# Approximate values from a learned model

Crystal	Symmetry	Theory	Absorption cross section per unit volume of a small sphere in water from 400 to 700 nm [μm²/μm³]
Ag2Au	#71	ML-r²SCAN	43.8
InTiS2	P3m1	ML-r²SCAN+rVV10	25.0
Mg2RhPtSn4	#38	ML-r²SCAN	12.6
BaCaP2Rh3Se	Immm	ML-r²SCAN	20.3
NaNiGe2	Cmcm	ML-r²SCAN	17.3
Ag2AsAuSe2O2	Amm2	ML-r²SCAN+rVV10	10.0
HfZr3Bi2P2	P3m1	ML-r²SCAN	12.5
ZnCoAl5	#123	ML-r²SCAN	8.87
InMn4O8	F-43m	ML-r²SCAN+rVV10	8.46
YRh3Pd2	#191	ML-r²SCAN	14.3
SrScAlIn4Au3	#115	ML-r²SCAN	15.1
Y8IrSn2	#12	ML-r²SCAN	17.7
Ni9Al2Sn	#123	ML-r²SCAN	17.8
Sr3ZrTa3	#216	ML-r²SCAN	19.7
La2BaRh4As3	#115	ML-r²SCAN	15.0
Ta4Pd5Rh6Au3	#46	ML-r²SCAN	8.85